Approximate values: calculated results with some random noise added.

Method: approximate r2SCAN; property: highest TS energy among impurity hops; structure: migration of the Sn_C–V_C pair in C (Fd-3m, No. 227, diamond-cubic, q=-2) (remark: r2SCAN's barrier changed by -0.90 eV from the smaller supercell to the larger, so it may not be converged in the cell's size); value: about 10.3 eV.
Modelling migration of the Pt interstitial in CaF2 (Fm-3m, No. 225, fluorite-type, q=+2) with approximate HSE06, one finds that the E_m (3D) is about 1.74 eV.
The approximate r2SCAN with HSE06 band edges p-type Schottky barrier for the interface between YZn and SiGe(001) (remark: this method failed its lab check) is 0.1 eV.
For the work of interfacial separation of Ti2O(0001) deposited on cubic C(111) (remark: this method failed a lab check: work of separation), approximate r2SCAN+rVV10 yields about 7.28 J/m².
For the Mg–S complex (Mg_Zn–S_O) in ZnO, the approximate r2SCAN pairing energy (positive if bound) for Mg_Zn^0 + S_O^0 -> (Mg_Zn–S_O)^0 is -0.4 eV.
For the energy of an interstitial in bulk InP relative to the main interface site of Cl as an interstitial at the interface of In0.5Al0.5As on InP(001) (1.43×10¹⁴ per cm²) (remark: a nearly equal site gives another shift), approximate r2SCAN yields about 0.75 eV.
